{"compound": "NiO6Sb3", "space_group": "Cc", "method": "ML-r2SCAN+U", "volume [Å³/atom]": 15.2}
{"compound": "Hf2Si2Zr", "space_group": "Cmmm", "method": "ML-DFT-PBEsol", "volume [Å³/atom]": 17.8}
{"compound": "AlGdLi2O4", "space_group": "I-42m", "method": "ML-hybrid DFT (HSE06)", "volume [Å³/atom]": 10.5}
{"compound": "CaHf4S8", "space_group": "R-3m", "method": "ML-DFT (r2SCAN)", "volume [Å³/atom]": 23.2}
{"compound": "La2Mg2Ni15", "space_group": "R-3m", "method": "ML-DFT (r2SCAN)", "volume [Å³/atom]": 13.3}
{"compound": "ordered Si0.5Sn0.5Se2", "space_group": "P63mc", "method": "ML-optB86b-vdW", "volume [Å³/atom]": 25.6}
{"compound": "O3Pd2Tc", "space_group": "C2/m", "method": "ML-r2SCAN+U", "volume [Å³/atom]": 12.3}
{"compound": "CdHg3Li8Mg4P8", "space_group": "P-4m2", "method": "ML-DFT (r2SCAN)", "volume [Å³/atom]": 18.1}
{"compound": "K3Ba2Cu2", "space_group": "P-6m2", "method": "ML-DFT (r2SCAN)", "volume [Å³/atom]": 48.8}
{"compound": "Cr2LiO8Y", "space_group": "I-4m2", "method": "ML-r2SCAN+rVV10", "volume [Å³/atom]": 12.4}
{"compound": "Co3LaO6", "space_group": "Cmcm", "method": "ML-DFT (r2SCAN)", "volume [Å³/atom]": 11.4}
{"compound": "CrCuPd4Ti3", "space_group": "P4mm", "method": "ML-DFT (r2SCAN)", "volume [Å³/atom]": 14.8}